Estimated by a model fitted to DFT

Compound	Symmetry	System	Method	Remark	Result
GaSb	F-43m	sulfur migration by the interstitial mechanism, zinc-blende, charge +2	ML-predicted HSE06	-	diffusion barrier 1.02 eV
SiC	-	C-site W with an adjacent C vacancy [-1], 3C	ML-estimated r2SCAN	-	migration energy 4.31 eV
zinc-blende BN	-	single Na atom replacing B in the first coordination shell of the Be_B substitutional defect	estimated HSE06	shallow levels aren't counted	ε(0/-1) above the valence band maximum 0.99 eV
α-quartz GeO2	-	Mn on Ge's site next to Sb on Ge's site	ML-estimated HSE06	-	stabilization energy of the pair in Mn_Ge(-1) + Sb_Ge(+1) → Mn_Ge–Sb_Ge(0) 1.06 eV
silicon	-	F interstitial next to a Mn interstitial	estimated HSE06	shallow levels aren't counted	energy of the +1/0 transition above the valence band top 0.61 eV
ZrSiO4	-	interstitial I atom carrying total charge +3, zircon-type	ML-estimated r2SCAN	-	energy barrier for diffusion (excluding formation) 0.86 eV
zinc-blende GaAs	-	vacancy of Ga next to interstitial Na	ML-HSE06	shallow levels aren't counted	position of the 0/-1 level above the VBM 0.1 eV
zinc-blende ZnSe	F-43m	substitutional Si on the Zn site and substitutional Mg on the Zn site on neighbouring sites	ML-estimated HSE06	shallow levels aren't counted	transition level above valence band (+2/0) 2 eV
wurtzite GaN	-	Sn on Ga's site next to interstitial Na	ML-estimated HSE06	-	pair binding energy for a Fermi level at the valence band's top -0.45 eV
litharge-type SnO	-	Cr in interstitial configuration, q = +1	estimated r2SCAN	-	kinetic barrier to long-range diffusion 0.63 eV
monoclinic Ga2O3	-	Na on Ga's site next to a vacancy of O	estimated HSE06	-	stabilization energy of the pair in Na_Ga(-2) + v_O(0) → Na_Ga–v_O(-2) 0.73 eV
monoclinic HfO2	-	Ni_Hf-Ta_Hf pair	ML-HSE06	-	complex binding energy for total charge -2 0.33 eV
bixbyite Sc2O3	-	complex of Sb replacing a Sc atom and Y substituting for Sc	ML-estimated HSE06	-	binding energy (Fermi level at the conduction band's bottom) 0.2 eV
bixbyite In2O3	-	first-neighbour pair formed by the Ca_In substitutional defect and the Al-on-In substitution	ML-estimated HSE06	-	binding energy of the complex formed via Al_In(+1) + Ca_In(0) → Al_In–Ca_In(+1) 0.53 eV
α-Al2O3	-	As_O-Cu_Al complex	surrogate HSE06	shallow levels aren't counted	energy of the +4/+3 transition above the valence band top 0.72 eV
2H-WS2	-	F_S-Se_S pair	estimated HSE06	shallow levels aren't counted	location of ε(0/-1) above the valence band edge 1.31 eV